# Predictions of a model fitted to DFT for materials that may not exist

ML-r2SCAN with HSE06's shift run on (Bi₂O₃)₀.₅₄(P₂O₅)₀.₄₆ glass (remark: a learned potential made the glass; this method failed a lab check) finished: predicted Tauc-plot optical bandgap = 4.3 eV
ML-r2SCAN with HSE06's shift run on Nb₂O₅–Ta₂O₅ glass (63 mol% Nb₂O₅, 37 mol% Ta₂O₅) (remark: a learned potential made the glass; this method failed a lab check) finished: predicted Tauc-plot optical bandgap = 4.2 eV
ML-r2SCAN with HSE06's shift run on Si₁₈As₃₁Te₅₁ glass (at.%) (remark: a learned potential made the glass; this method failed a lab check) finished: predicted Tauc-plot optical bandgap = 0.9 eV
ML-r2SCAN with HSE06's shift run on amorphous Zn16Se66S18 (remark: a learned potential made the glass; this method failed a lab check) finished: predicted Tauc-plot optical bandgap = 1.5 eV
ML-r2SCAN with HSE06's shift run on (Al₂O₃)₀.₃₀₄(Bi₂O₃)₀.₁₇₈(SiO₂)₀.₂₈₁(GeO₂)₀.₂₃₇ glass (remark: a learned potential made the glass; this method failed a lab check) finished: predicted Tauc-plot optical bandgap = 4.4 eV
ML-r2SCAN with HSE06's shift run on amorphous Al50Ca25Si25 oxide (remark: a learned potential made the glass; this method failed a lab check) finished: predicted Tauc-plot optical bandgap = 6.0 eV
ML-r2SCAN with HSE06's shift run on Si₀.₅₉Al₀.₂₂Y₀.₁₉O₀.₉N₀.₆ glass (remark: a learned potential made the glass; this method failed a lab check) finished: predicted Tauc-plot optical bandgap = 4.9 eV
ML-r2SCAN with HSE06's shift run on amorphous Sb30Ga13Se57 (remark: a learned potential made the glass; this method failed a lab check) finished: predicted Tauc-plot optical bandgap = 1.3 eV
ML-r2SCAN with HSE06's shift run on (B₂O₃)₀.₃₂₅(MgO)₀.₄₇₇(SiO₂)₀.₁₉₉ glass (remark: a learned potential made the glass; this method failed a lab check) finished: predicted Tauc-plot optical bandgap = 6.7 eV
ML-r2SCAN with HSE06's shift run on amorphous P37Si26Hf21Co16 oxide (remark: a learned potential made the glass; this method failed a lab check) finished: predicted Tauc-plot optical bandgap = 5.3 eV
ML-r2SCAN with HSE06's shift run on In₄₆Ag₁₉Se₃₅ glass (at.%) (remark: a learned potential made the glass; this method failed a lab check) finished: predicted Tauc-plot optical bandgap = 0.5 eV
ML-r2SCAN with HSE06's shift run on Hf₀.₆₃Zn₀.₂₂Si₀.₁₅O₀.₇₈N₀.₆₇ glass (remark: a learned potential made the glass; this method failed a lab check) finished: predicted Tauc-plot optical bandgap = 3.5 eV
ML-r2SCAN with HSE06's shift run on Si₄₃Sb₅Te₂₁Se₃₁ glass (at.%) (remark: a learned potential made the glass; this method failed a lab check) finished: predicted Tauc-plot optical bandgap = 1.5 eV
ML-r2SCAN with HSE06's shift run on Ge₁₅Te₂₆Se₅₉ glass (at.%) (remark: a learned potential made the glass; this method failed a lab check) finished: predicted Tauc-plot optical bandgap = 1.1 eV
ML-r2SCAN with HSE06's shift run on amorphous Ta87Bi11Nb2 oxide (remark: a learned potential made the glass; this method failed a lab check) finished: predicted Tauc-plot optical bandgap = 4.5 eV
ML-r2SCAN with HSE06's shift run on PbO–SrO glass (58 mol% PbO, 42 mol% SrO) (remark: a learned potential made the glass; this method failed a lab check) finished: predicted Tauc-plot optical bandgap = 2.5 eV